ML estimates (not simulated directly):

Compound; Space group; System; Theory; Remark; Result
Nb (110) on fluorite-type ThO2 (110); -; -; ML-r2SCAN+rVV10 with HSE06 band edges; -; electron barrier 1.9 eV
Ag2CaRuO4; C2/m, #12; -; ML-r2SCAN; -; energy of formation -1.3 eV per atom
ZrGaAlSi; I-4m2; -; ML-r2SCAN; -; estimated band gap 0.0 eV
Si0.8W0.2O1.03N0.78 glass; -; -; ML-r2SCAN with HSE06's shift; "a learned potential made the glass; this method failed a lab check"; estimated Tauc gap 3.6 eV
Ti (0001) on Re-terminated rhenium diboride-type ReB2 (0001); -; -; ML-r2SCAN+rVV10; this method failed a lab check; work of separation 5.7 J/m²
Cs6Ba2Na3Ag9P10; P63mc, #186; -; ML-r2SCAN+rVV10; -; bulk modulus 35 GPa
molybdenum(VI) oxide; Pna21, #33; interstitial H (H_i), growth conditions most conducive to defect formation; ML-r2SCAN with HSE06 band edges; further charges may be stable; formation energy with Fermi level in mid gap -0.7 eV
silver indium tungstate; P2/c, #13; Ag/In site exchange, charge: 0; ML-r2SCAN; -; energy to exchange two nearby atoms 1.0 eV
Si3BAs5(2 0 1) surface; C2/m, #12; -; ML-r2SCAN; -; ionization potential 5.2 eV
ZrNO4; C2/m, #12; -; ML-r2SCAN+rVV10; -; energy of formation -1.9 eV per atom
amorphous SiO2/HfO2 with a mixed-oxide dipole layer (75% Ge, 25% Ga); -; -; ML-r2SCAN; "a learned potential made the glass; this method failed a lab check; the HfO2 is largely crystalline"; threshold shift -0.01 V
rubidium orthovanadate(2 1 0) surface; Pnma, #62; -; ML-r2SCAN+rVV10; -; surface energy 0.4 J/m²
ordered Ba0.5625Sr0.1875Ca0.25HfO3; P-3, #147; -; ML-r2SCAN; -; static permittivity 26
GeAsSe; Pnna; P on Se's site; ML-r2SCAN+rVV10 with HSE06 band edges; further charges may be stable; transition level above valence band (0/-1) 1.1 eV
Pnnm FeP2 (001)/Fm-3m LiH (100) heterojunction; -; -; ML-r2SCAN+rVV10 with HSE06 band edges; -; valence offset (film less substrate) 1.3 eV
Lu2MgHfAs4; I4/mmm; -; ML-r2SCAN; -; energy of formation -1.3 eV per atom